Machine-learning estimates, not calculations

compound & space group & system & functional & remark & result \\
\hline
hexagonal La2O3 & P-3m1 & Lu on La's site next to interstitial vanadium (V, which isn't a vacancy) & surrogate HSE06 hybrid DFT & - & binding energy (positive if they attract) (Lu_La(0) + vanadium_i(-1) → Lu_La–vanadium_i(-1)) 0.36 eV \\
wurtzite aluminum nitride & #186 & N-vacancy-assisted migration of N-site I, q=+3 & ML-r2SCAN meta-GGA & - & migration barrier 4.58 eV \\
zinc-blende ZnSe & #216 & I interstitial migration, q=+3 & ML-estimated r2SCAN meta-GGA & - & migration barrier 1.14 eV \\
baddeleyite-type hafnium oxide & - & N$_{i}$-Si$_{O}$ & surrogate HSE06 hybrid DFT & - & binding energy (positive if they attract) (Fermi level at the host's own trapped hole's level) -2.42 eV \\
zincite (zinc oxide) & - & Ge$_{Zn}$-Cu$_{Zn}$ & surrogate HSE06 hybrid DFT & shallow levels aren't counted & transition level above valence band (+2/+1) 1.89 eV \\
diamond cubic silicon & #227 & Li$_{i}$-C$_{i}$ & ML-predicted HSE06 hybrid DFT & - & binding energy (positive if they attract) (C_i(0) + Li_i(+1) → C_i–Li_i(+1)) 0.71 eV \\
germanium-I & - & V$_{Ge}$-Bi$_{Ge}$ & ML-estimated HSE06 hybrid DFT & shallow levels aren't counted & transition level above valence band (-1/-2) 0.42 eV \\
cubic Sc2O3 & Ia-3 & interstitial Co next to interstitial Ni & ML-predicted HSE06 hybrid DFT & shallow levels aren't counted & transition level above valence band (-1/-2) 5.69 eV \\
alpha-quartz silica & - & I$_{O}$-Hf$_{Si}$ & estimated HSE06 hybrid DFT & shallow levels aren't counted & transition level above valence band (+1/0) 5.81 eV \\
zinc-blende silicon carbide & - & Li$_{i}$-Cu$_{i}$ & estimated HSE06 hybrid DFT & shallow levels aren't counted & transition level above valence band (+2/0) 1.64 eV \\
rutile tin dioxide & - & Na$_{i}$-C$_{O}$ & ML-predicted HSE06 hybrid DFT & shallow levels aren't counted & transition level above valence band (+3/0) 2.19 eV \\
rutile titanium dioxide & #136 & Zn$_{Ti}$-Nb$_{Ti}$ & surrogate HSE06 hybrid DFT & shallow levels aren't counted & transition level above valence band (-1/-2) 3.25 eV \\